Machine-learning estimates for known or invented materials:

The (1 3 0) facet of zirconium digermanide (ZrGe2) (Cmcm, no. 63) was studied in ML-r2SCAN+rVV10, where its work function φ equals 4.27 eV.

Within ML-r2SCAN+D3, glassy Se-Ge-As (28 at.% Ge and 12 at.% As, balance Se) (remark: a learned potential made the glass) is found to have a formation energy per atom of -0.13 eV/atom.

melt-quenched amorphous W-P-Ni (19 at.% P and 17 at.% Ni, balance W) was studied in ML-r²SCAN (remark: a learned potential made the glass), where its formation energy per atom equals 0.10 eV/atom.

Titanium dissolved at low concentration in niobium (Nb) (Im-3m, no. 229) was studied in ML-r²SCAN, where its enthalpy of solution from the pure element equals 0.20 eV.

Within ML-r²SCAN, HfPdIn (P-62m) is found to have a shear modulus μ of 57 GPa.

glassy Sn-Al-O (cation ratio Sn:Al = 85:15) was studied in ML-r2SCAN+rVV10 (remark: a learned potential made the glass), where its formation energy per atom equals -1.91 eV/atom.

Within ML-r2SCAN+rVV10, Pb2AcIBrF5 (P-1, no. 2) is found to have a mh* of 1.20 m_e.

Within ML-HSE06 with spin–orbit coupling, In0.375Al0.625As/In0.8125Al0.1875As, (001) orientation, at the in-plane lattice constant of AlAs0.375Sb0.625 (remark: this method failed a lab check) is found to have a valence-band edge of In0.375Al0.625As above that of In0.8125Al0.1875As of -0.12 eV.